Neural-network predictions (not first-principles results).

## K2LiAsO4 (space group C2/m, #12)
ML-DFT-r2SCAN results
remark: without LO-TO splitting
ω_max(Γ): 861 cm⁻¹

## La5B3Ti3O18 (space group P-1, #2)
ML-DFT-HSE06 results
formation energy per atom: -3.3 eV atom⁻¹

## BaTi0.5Ge0.5O3/AgTaO3 on KTa0.25Nb0.75O3(001)
an ML model of a dielectric-dependent hybrid+SOC results
remark: this method failed a lab check
barrier height for holes going from BaTi0.5Ge0.5O3 to AgTaO3: -0.4 eV

## Hf2ZrIrAu2Al3 (space group Amm2, #38)
ML-DFT-r2SCAN results
predicted bandgap: 0.0 eV

## CsPbAsO4 (space group P21/m, #11)
ML-DFT-r2SCAN results
CBM effective mass: 0.9 m_0

## Ba3Fe3NbSi2O14 (space group P321, #150), T/K = 300
ML-r²SCAN+U results
κ_lat without phonon-isotope scattering: 2.1 W m⁻¹ K⁻¹

## In7Si2 (110) surface (space group Cmcm, #63)
ML-DFT-r2SCAN results
workfunction: 4.0 eV

## YCrH36N4O12F16 (space group Pmm2, #25)
ML-r²SCAN+rVV10 results
CBM effective mass: 33 m_0